## BiIn3Te2 (I4/mmm)
ML-r²SCAN+rVV10 results
elastic constant (C11): 80 GPa